formula & symmetry & method & static relative permittivity \\
\hline
Ga3 Ir2 Nb1 O14 Sr3 & P321, no. 150 & ML-r²SCANh & 17 \\
SrNiP4O12 & C2/c & ML-r²SCAN+U and HSE06 & 5.7 \\
Ca1 F4 Mg1 & P4/nbm, no. 125 & ML-r²SCAN and HSE06 & 8 \\
Ac2WO6 & P212121 & ML-r2SCAN meta-GGA & 22 \\
Sr3Zr2O7 & I4/mmm & ML-PBE0 & 60 \\
Fe3 Hf1 O5 & Cmcm, no. 63 & ML-r²SCAN+U and HSE06 & 23 \\
Ga1 Si1 Te3 & R$\bar{3}$, no. 148 & ML-r²SCAN+rVV10 and HSE06 & 21 \\
LiAlP2S6 & C2 & ML-r²SCAN and r²SCAN+rVV10 & 9 \\
BH$_7$C$_9$S$_2$O$_2$F$_8$ & Pmm2, no. 25 & ML-r2SCAN meta-GGA & 3.6 \\
Rb$_2$CrCl$_5$·H$_2$O & Pnma, no. 62 & ML-r²SCAN+U and HSE06 & 5.5 \\
Ni2 O6 Pr1 Sb1 & P2$_1$/c, no. 14 & ML-r2SCAN meta-GGA & 15 \\
Ce1 O16 Ti7 & P$\bar{1}$, no. 2 & ML-r2SCAN meta-GGA & 52 \\
ordered ZnWSe$_{0.5}$S$_{2.5}$ & Imm2, no. 44 & ML-r²SCAN and r²SCAN+rVV10 & 11 \\
CuCoS2 & P21/m & ML-r²SCAN and r²SCAN+rVV10 & 13 \\
Ag2 S3 Si1 & Cc, no. 9 & ML-r²SCAN+rVV10 & 9 \\
H1 K1 N1 Se1 & P2$_1$/c, no. 14 & ML-r²SCAN and r²SCAN+rVV10 & 5.7 \\
Hf3 N4 & Cmce, no. 64 & ML-r2SCAN meta-GGA & 51 \\
ordered CdSn$_{0.5}$Si$_{0.5}$As$_2$ & I$\bar{4}$, no. 82 & ML-r2SCAN meta-GGA & 15 \\
K2P3 & Fmmm & ML-r²SCAN and r²SCAN+rVV10 & 7 \\
As3 Cl1 O12 Sr5 & P6$_3$/m, no. 176 & ML-r2SCAN meta-GGA & 10 \\
Al1 Co2 Ga2 Lu1 O8 & P$\bar{1}$, no. 2 & ML-r²SCAN+U and HSE06 & 11 \\
ordered Rb$_{0.5}$Na$_{0.5}$DyO$_2$ & P6$_3$/mmc, no. 194 & ML-r²SCANh & 13 \\
O2 Se2 Si1 Sr2 & P2$_1$/m, no. 11 & ML-r²SCAN and r²SCAN+rVV10 & 10 \\
Nb1 O3 Rb1 & C2/m, no. 12 & ML-r2SCAN meta-GGA & 17 \\